# Surrogate-model predictions for materials that may not exist (not first-principles results)

Al3Sc(111) on PdCoO2(01−12) (delafossite structure) / ML-r2SCAN+rVV10 (remark: this method failed a lab check) / reversible work per unit area to separate the interface into two free surfaces: 3.03 J m-2